Machine-learning estimates for possibly hypothetical materials (not simulated directly):

C3H3AgMnO6 (P2_13) was studied in ML-r2SCAN+U+rVV10 and HSE06, where its intensity of the strongest IR band equals 2433 km/mol.